Surrogate-model predictions

At the ML-estimated HSE06 level, the nearest-neighbour configuration of the Co_i defect and P substituting for Ge in zinc-blende SiGe (space group F-43m) (an ordered alloy) shows an association energy for P_Ge(+1) + Co_i(0) → P_Ge–Co_i(+1) of 0.08 eV. At the ML-estimated HSE06 level, Fe on Ga's site next to Te on N's site in wurtzite GaN shows a neutral binding energy of 1.55 eV. According to ML-HSE06, Te on O's site next to Te on O's site in HfO2 (space group Pca21) has a binding energy for Te_O(0) + Te_O(0) → Te_O–Te_O(0) of 0.69 eV. At the ML-predicted HSE06 level, substitutional Cd on the Zn site directly beside one Cl atom in place of a host S atom in zinc-blende ZnS shows a binding energy of the neutral pair of 0.16 eV.